Estimated by a model fitted to DFT

{"compound": "alpha-quartz SiO2", "system": "sodium–fluorine defect pair (Na(i)–F(O))", "method": "ML-estimated HSE06", "binding energy of the complex (neutral defects, positive = bound) [eV]": 4.2}
{"compound": "wurtzite AlN", "space_group": "P63mc", "system": "Br on N's site next to Si on Al's site", "method": "ML-estimated HSE06", "binding energy of the complex ((Br(N)–Si(Al)) (q = +1) from Br(N) (q = 0) + Si(Al) (q = +1), positive = bound) [eV]": 0.79}
{"compound": "3C-SiC", "space_group": "F-43m", "system": "O on C's site next to S on C's site", "method": "ML-HSE06", "binding energy of the complex ((O(C)–S(C)) (q = +2) from O(C) (q = 0) + S(C) (q = +2), positive = bound) [eV]": 0.95}
{"compound": "cubic In2O3", "system": "vacancy–rhenium defect pair (V(In)–Re(In))", "method": "ML-predicted HSE06", "binding energy of the complex ((Re(In)–V(In)) (q = +3) from Re(In) (q = +3) + V(In) (q = 0), positive = bound) [eV]": 1.58}
{"compound": "zinc blende InP", "system": "sulfur–lanthanum defect pair (S(P)–La(In))", "method": "estimated HSE06", "binding energy of the complex (Fermi level in the middle of the gap, positive = bound) [eV]": 0.15}
{"compound": "diamond-cubic Ge", "space_group": "Fd-3m", "system": "interstitial copper diffusion, q = 0", "method": "surrogate r²SCAN", "migration barrier [eV]": 0.13}
{"compound": "ordered ferroelectric HfZrO4", "space_group": "Pc", "system": "interstitial iron diffusion, q = 0", "method": "ML-predicted HSE06", "migration barrier [eV]": 1.56}
{"compound": "CuAu-I ordered InGaAs2", "space_group": "P-4m2", "system": "Li on Ga's site next to Zn on In's site, an ordered alloy", "method": "estimated HSE06", "binding energy of the complex ((Li(Ga)–Zn(In)) (q = -1) from Li(Ga) (q = 0) + Zn(In) (q = -1), positive = bound) [eV]": 0.13}
{"compound": "zinc-blende GaAs", "space_group": "F-43m", "system": "F on As's site next to Sn on Ga's site", "method": "ML-predicted HSE06", "binding energy of the complex (Fermi level at the conduction band minimum, positive = bound) [eV]": 1.49}
{"compound": "monoclinic HfO2", "system": "lithium–phosphorus defect pair (Li(i)–P(O))", "method": "ML-estimated HSE06", "binding energy of the complex (neutral defects, positive = bound) [eV]": 3.61}
{"compound": "diamond cubic Si", "space_group": "Fd-3m", "system": "Pt on Si's site next to interstitial vanadium (V, which isn't a vacancy)", "method": "ML-estimated HSE06", "remark": "shallow levels aren't counted", "trap level Et − Ev (+1/0) [eV]": 0.62}
{"compound": "α-Al2O3", "system": "hafnium–arsenic defect pair (Hf(Al)–As(O))", "method": "ML-estimated HSE06", "binding energy of the complex ((As(O)–Hf(Al)) (q = +5) from As(O) (q = +4) + Hf(Al) (q = +1), positive = bound) [eV]": -0.99}
{"compound": "monoclinic Ga2O3", "system": "molybdenum–boron defect pair (Mo(Ga)–B(Ga))", "method": "surrogate HSE06", "binding energy of the complex ((B(Ga)–Mo(Ga)) (q = +1) from B(Ga) (q = 0) + Mo(Ga) (q = +1), positive = bound) [eV]": 0.22}
{"compound": "orthorhombic YF3", "space_group": "Pnma", "system": "interstitial boron diffusion, q = -1", "method": "ML-predicted r²SCAN", "migration barrier [eV]": 1.12}
{"compound": "quartz-type GeO2", "system": "iron–silver defect pair (Fe(Ge)–Ag(Ge))", "method": "estimated HSE06", "binding energy of the complex (Fermi level at the conduction band minimum, positive = bound) [eV]": -1.62}
{"compound": "rutile SnO2", "system": "germanium–gallium defect pair (Ge(Sn)–Ga(Sn))", "method": "ML-predicted HSE06", "binding energy of the complex (Fermi level at the valence band maximum, positive = bound) [eV]": -0.05}
{"compound": "diamond (C)", "system": "magnesium–barium defect pair (Mg(C)–Ba(C))", "method": "ML-predicted HSE06", "binding energy of the complex ((Ba(C)–Mg(C)) (q = -1) from Ba(C) (q = 0) + Mg(C) (q = -1), positive = bound) [eV]": 7.28}
{"compound": "α-GaN", "system": "antimony–lithium defect pair (Sb(Ga)–Li(Ga))", "method": "ML-predicted HSE06", "binding energy of the complex (neutral defects, positive = bound) [eV]": 6.54}
{"compound": "zinc blende CdTe", "space_group": "F-43m", "system": "interstitial gold diffusion, q = +3", "method": "ML-estimated r²SCAN", "migration barrier [eV]": 0.89}
{"compound": "zinc blende SiGe", "system": "tungsten–tin defect pair (W(Ge)–Sn(Ge)), an ordered alloy", "method": "ML-predicted HSE06", "binding energy of the complex ((Sn(Ge)–W(Ge)) (q = +2) from Sn(Ge) (q = 0) + W(Ge) (q = +2), positive = bound) [eV]": 0.03}
{"compound": "ceria (CeO2)", "system": "lithium–niobium defect pair (Li(i)–Nb(Ce))", "method": "surrogate HSE06", "remark": "shallow levels aren't counted", "trap level Et − Ev (+2/+1) [eV]": 2.97}
{"compound": "molybdenite (MoS2)", "space_group": "P63/mmc", "system": "aluminum–aluminum defect pair (Al(Mo)–Al(Mo))", "method": "ML-estimated HSE06", "binding energy of the complex ((Al(Mo)–Al(Mo)) (q = -1) from Al(Mo) (q = -1) + Al(Mo) (q = -1) + h⁺, positive = bound) [eV]": 0.24}
{"compound": "cubic Y2O3", "space_group": "Ia-3", "system": "sodium–aluminum defect pair (Na(i)–Al(Y))", "method": "ML-HSE06", "remark": "shallow levels aren't counted", "trap depth Ec − Et (+1/0) [eV]": 0.62}
{"compound": "SnO", "space_group": "P4/nmm", "system": "Ta migration by the interstitial mechanism, tetragonal, charge +2", "method": "ML-r²SCAN", "migration barrier [eV]": 1.13}